# Values estimated by a neural network for real and hypothetical materials

ML-r2SCAN gives BaC4O12Zn3 in R32 a bulk modulus of 110 GPa.

ML-r2SCAN gives Sc2NiC2 (scandium nickel carbide) in C2/m a bulk modulus of 144 GPa.